Estimates, from a fitted model

The ML-estimated hardness of Cu3Sb is generally given as 2.6 GPa.

The ML-estimated Knoop hardness of Te$_{0.91}$Se$_{0.09}$ is on the order of 0.34 GPa.